Neural-network predictions for real and hypothetical materials (not simulated directly)

Calculations on orthorhombic BiTaO4(110)/cubic CeO2(111) with ML-r²SCAN+rVV10 (remark: this method failed a lab check) yield a work of separation of 1.22 J/m².

Calculations on Fr2Rb2Na2LuCrI12 (Pc, monoclinic) with ML-r²SCAN+rVV10 yield a mean electron effective mass of 7.6 electron masses.

Calculations on C18H13BrSe (P-1) with ML-hybrid DFT (HSE06) yield an estimated band gap of 3.35 eV.

With ML-r²SCANh, we obtain for Ho3Si3O10F (P-1, triclinic) a static dielectric constant of 9.3.

Calculations on a-C45Sc37H18 (1.914 g/cm3) with ML-DFT (r2SCAN) (remark: a learned potential made the glass) yield a static dielectric constant of 15.3.

Calculations on Cr(110) on top of PtSi(011) with ML-r²SCAN+rVV10 (remark: this method failed a lab check) yield a work of separation of 3.48 J/m².

With an ML model of a learned potential, we obtain for amorphous Ga22Ge20Sb7Se51 a density of 4.80 g/cm³.

With ML-DFT (r2SCAN), we obtain for amorphous Si83Ta17 oxide (remark: a learned potential made the glass) an estimated gap with tail states of 4.41 eV.